Estimates from a network trained on simulations for possibly hypothetical materials

Al₃Sn on an a-ZrO₂ substrate, with 2 O/nm² at the interface
functional: ML-r²SCAN
remark: a learned potential made the glass
W_sep (unrelaxed): 2.60 J/m^2

BiCd3GaO6 (R3m)
functional: ML-r²SCAN
electron effective mass m*: 0.41 m0

Sn₄O₉P₂ (I4̄2m), native O interstitial
functional: ML-HSE06
remark: further charges may be stable
(0/1+) charge transition level above the VBM: 0.64 eV

Ag₈Y₃Sb₄ (Fm3̄m)
functional: ML-r²SCAN
shear modulus: 23.0 GPa

RuY on an a-HfO₂ substrate
functional: ML-r²SCAN
remark: a learned potential made the glass
W_sep (unrelaxed): 3.25 J/m^2

La₅Te₄(102̄) surface (P2₁/c)
functional: an ML model of the study of adsorption in HSE06+D4 (starting from r2SCAN's structures)
adsorption energy of hydrogen from HSE06 with the D4 dispersion correction: -1.09 eV

AlCa₂BaO₄F (I4/mcm), O vacancy
functional: ML-r2SCAN with HSE06 band edges
remark: further charges may be stable
acceptor ionization energy (1-/0): 6.11 eV

Ga₃Bi₅(111) surface (P4/mmm)
functional: ML-r²SCAN
workfunction: 4.11 eV

TeO2 (Fdd2), (010) surface
functional: ML-r2SCAN+rVV10
surface energy: 0.57 J/m^2

CaBa₂SbO₅F (I4mm)
functional: ML-r²SCAN
bulk modulus B: 103 GPa

LiBiS2 (R-3), (13-44) surface, from the bulk band edges
functional: ML-r²SCAN
ionization energy: 5.25 eV

Fd-3m ZrMo2(100) on Pm-3m CsBr(100)
functional: ML-r2SCAN+rVV10 with HSE06 band edges
remark: this method failed a lab check
φ_Bn: 1.30 eV

Ni₄Co₄Sc₃YO₁₆ (Cmc2₁), for T = 300 K
functional: ML-r2SCAN+U
lattice thermal conductivity κ_l in the absence of isotopic disorder: 8.8 W/(m·K)

Al₂Ba₂SiO₇ (P2₁)
functional: ML-r²SCAN
high-frequency dielectric constant: 2.92

Cr (110) on top of BaF₂ (110)
functional: ML-r2SCAN+rVV10 with HSE06 band edges
φ_Bn: 2.62 eV

Pnma CaMnO3(010) on Fm-3m BaTe(100)
functional: ML-r2SCAN+rVV10 with HSE06 band edges
valence band offset ΔE_v (positive if lower in BaTe): -1.95 eV

AuCs₂(101) surface (I4/mmm)
functional: ML-PBEsol
surface energy: 0.10 J/m^2

NbLiAs₁₂S₁₈O₁₂(001) surface (P2₁/m)
functional: ML-r2SCAN+rVV10
ionization energy: 5.77 eV

NiY₂O₃F₂(001) surface (Cccm), from the bulk band edges
functional: ML-HSE06
ionization energy: 6.53 eV

Bi₂O₆S (C2/c), F-on-O substitution
functional: ML-HSE06
remark: further charges may be stable
(0/1+) charge transition level above the VBM: 3.56 eV

LaMnSi₄TeRuRh₂ (R3̄m)
functional: ML-r²SCAN
ħω_p: 2.86 eV

monolayer WSSe (Se side down) supported on Tl (0001)
functional: ML-r2SCAN+rVV10 with HSE06 band edges
remark: this method failed a lab check
φ_Bn: 0.53 eV

Ti₂CaO₅(101̄) surface (C2/c), from the bulk band edges
functional: ML-HSE06
ionization energy: 7.88 eV

C18H12CrN3O2 (P-1)
functional: ML-r2SCAN+rVV10
hole effective mass: 16.5 m0

AlPSb (75% Sb)/In₀.₅₆₂₅Ga₀.₄₃₇₅As₀.₀₆₂₅P₀.₉₃₇₅ heterostructure grown on GaAs(001)
functional: ML-HSE06 + SOC
remark: this method failed a lab check
valence band offset ΔE_v (positive if lower in In₀.₅₆₂₅Ga₀.₄₃₇₅As₀.₀₆₂₅P₀.₉₃₇₅): 0.86 eV

β-Al₀.₇₅In₀.₅Ga₀.₇₅O₃/β-(Al₀.₇₅Sc₀.₂₅)₂O₃ heterostructure grown on β-Al₁.₅Ga₀.₅O₃(2̄01)
functional: an ML model of a dielectric-dependent hybrid + SOC
remark: this method failed a lab check
conduction band offset ΔE_c (positive if lower in β-Al₀.₇₅In₀.₅Ga₀.₇₅O₃): 1.67 eV

GaPO₄ (I422)
functional: ML-r2SCAN+U, with HSE06's ε∞
static ε_r: 4.93

V₂MgO₆ (C2/m), Al-on-Mg substitution
functional: ML-HSE06
remark: further charges may be stable
(0/1+) charge transition level above the VBM: 3.15 eV

amorphous Sb79Te21
functional: ML-r2SCAN+rVV10
remark: a learned potential made the glass
ΔE_f: 0.09 eV atom⁻¹

face-centered tetragonal In, Mn in dilute solid solution
functional: ML-r²SCAN
solution energy E_sol (elemental solute reference): 0.41 eV

GeSi (F-43m), Ga on Ge's site
functional: ML-HSE06
remark: further charges may be stable
acceptor ionization energy (1-/0): 0.04 eV

LaPt2B (P6222), neutral B vacancy, B-rich
functional: ML-r²SCAN
defect formation enthalpy ΔH_f: 1.25 eV